Estimates only: a machine-learned model predicted what each named method would give, and no value below is a calculation or measurement. Some random noise has been added.

As for one Pd atom adsorbed on the sheet and Sb substituting for Mo in adjacent positions in the 1L MoTe$_2$ lattice, the binding energy (separated minus paired, all defects neutral) with ML-estimated HSE06 comes out at 2.3 eV.
The ML-estimated HSE06 functional places the binding energy (positive if they attract) (between neutral defects) for In on Hf's site next to Sb on O's site in HfSiO4 (I41/amd) at 3.1 eV.
With ML-estimated HSE06, the binding energy (neutral defects, isolated defects minus complex) for F_Si-Cr_i in zinc-blende SiGe (atomically ordered alloy) is about 2.40 eV.
System: a defect pair of interstitial zinc and a vanadium substitutional in Si; functional: ML-estimated HSE06; pairing energy (positive = bound) for neutral defects: 1.3 eV.
Note on a monovacancy with three In and one S substituted in its first shell in diamond cubic Si (Fd-3m, no. 227): total binding energy (energy released on assembling the neutral cluster from isolated neutral defects) with ML-estimated HSE06 is 7.6 eV.
Entry for Au on Ca's site next to Au on Ca's site in CaF2 (Fm-3m): ML-estimated HSE06 binding energy (positive = bound) for neutral pair from neutral constituents = 1.0 eV.
We consider W (110)/polar orthorhombic hafnia-type HfO$_2$ (110) with Ti at a dose of 9.6e14 cm^-2 between film and substrate (remark: this method failed a lab check: a work of adhesion's change between two substrates), for which the ML-estimated r2SCAN+rVV10 film-substrate work of separation (including relaxation, with the impurity remaining on the surface where it is more stable) is about 2.7 J/m2.
For the binding energy (positive if they attract) (between neutral defects) for V(O)-Bi(O) in alpha-quartz O2Si (P3221, No. 154), the ML-estimated HSE06 value is 2.98 eV.
Note on a dopant-vacancy complex of composition PZn3V in diamond cubic Si (Fd-3m) (remark: all defects neutral): overall binding energy with ML-estimated HSE06 is 6.9 eV.
The association energy (energy cost of separating the pair) for neutral pair from neutral constituents for a W–Fe defect pair (W(Zr)–Fe(i)) in monoclinic ordered Hf0.5Zr0.5O2 (Pc, #7, ordered alloy), according to ML-estimated HSE06, is 3.5 eV.
ML-estimated HSE06 puts the E_bind for neutral pair from neutral constituents (energy cost of separating the pair) for a B–Nb defect pair (B_{Ge}–Nb_{Ge}) in diamond-cubic germanium at about 1.5 eV.
For Ca replacing Zn neighboring vanadium in an interstitial position in zinc blende ZnTe, the ML-estimated HSE06 binding energy of the complex for neutral defects (> 0 is attractive) is about 0.4 eV.
